Estimates for ideal, clean interfaces

When the Cr$_3$Si(100) (Pm$\bar{3}$n)/NiSi(001) (Pnma) interface is calculated with surrogate r²SCAN+rVV10, the work per unit area to separate the interface into two free surfaces is 4 J/m^2.

We ran surrogate r²SCAN+rVV10 on the Fe$_4$N(111) (Pm$\bar{3}$m)/TaIr$_3$(111) (Pm$\bar{3}$m) interface and found that its work per unit area to separate the interface into two free surfaces is 5.3 J/m^2.

We ran surrogate r²SCAN+rVV10 on P63/mmc CaIn2P2(0001) on Amm2 BaTiO3(100) and found that its work per unit area to separate the interface into two free surfaces is 1 J/m^2.

We ran surrogate r²SCAN+rVV10 on the Ta(110) (Im$\bar{3}$m)/Sc$_5$Ge$_3$(10$\bar{1}$0) (P6$_3$/mcm) interface and found that its work per unit area to separate the interface into two free surfaces is 3.9 J/m^2.

We ran surrogate r²SCAN+rVV10 on the KMgF$_3$(100) (Pm$\bar{3}$m)/KNbO$_3$(100) (Amm2) interface and found that its work per unit area to separate the interface into two free surfaces is 0.8 J/m^2.

We ran surrogate r²SCAN+rVV10 on the Cu$_6$Sn$_5$(110) (C2/c)/MoP(0001) (P$\bar{6}$m2) interface and found that its work per unit area to separate the interface into two free surfaces is 3.5 J/m^2.

When the Co$_2$FeSi(100) (Fm$\bar{3}$m)/Cr$_3$Si(100) (Pm$\bar{3}$n) interface is calculated with surrogate r²SCAN+rVV10, the work per unit area to separate the interface into two free surfaces is 5.3 J/m^2.

When the YGa$_2$(0001) (P6/mmm)/Al(110) (Fm$\bar{3}$m) interface is calculated with surrogate r²SCAN+rVV10, the work per unit area to separate the interface into two free surfaces is 2.2 J/m^2.

We ran surrogate r²SCAN+rVV10 on R-3m PtTe(0001) on Fddd TiGe2(010) and found that its work per unit area to separate the interface into two free surfaces is 0.8 J/m^2.

When the MoB$_2$(10$\bar{1}$1) (R$\bar{3}$m)/Mo$_2$GaC(0001) (P6$_3$/mmc) interface is calculated with surrogate r²SCAN+rVV10, the work per unit area to separate the interface into two free surfaces is 5.8 J/m^2.

We ran surrogate r²SCAN+rVV10 on the Nd(0001) (P6$_3$/mmc)/BP(110) (F$\bar{4}$3m) interface (remark: this method failed a lab check: work of separation) and found that its work per unit area to separate the interface into two free surfaces is 2.6 J/m^2.

When the Ta(110) (Im$\bar{3}$m)/AlInN$_2$(110) (Pmc2$_1$) [wurtzite (10-10)] interface is calculated with surrogate r²SCAN+rVV10 (remark: this method failed a lab check: work of separation), the work per unit area to separate the interface into two free surfaces is 3.1 J/m^2.

When the Cu(110) (Fm$\bar{3}$m)/MoTe$_2$(0001) (P6$_3$/mmc) interface is calculated with surrogate r²SCAN+rVV10 (remark: this method failed a lab check: work of separation), the work per unit area to separate the interface into two free surfaces is 1.1 J/m^2.

When I4/mmm HfH2(101) on Cm InGa3N4(010) [wurtzite (11-20)] is calculated with surrogate r²SCAN+rVV10 (remark: this method failed a lab check: work of separation), the work per unit area to separate the interface into two free surfaces is 2.4 J/m^2.

We ran surrogate r²SCAN+rVV10 on Im-3m Li(110) on Imma MgB7(011) (remark: this method failed a lab check: work of separation) and found that its work per unit area to separate the interface into two free surfaces is 2.6 J/m^2.

We ran surrogate r²SCAN+rVV10 on the PtGe(001) (Pnma)/Mo$_2$N(001) (I4$_1$/amd) interface and found that its work per unit area to separate the interface into two free surfaces is 2.5 J/m^2.